compound & symmetry & system & functional & ionisation energy [eV] \\
\hline
Ni2H3CPO3Cl2 & P-1 & (001) surface, from the bulk band edges & ML-DFT-HSE06 & 7.94 \\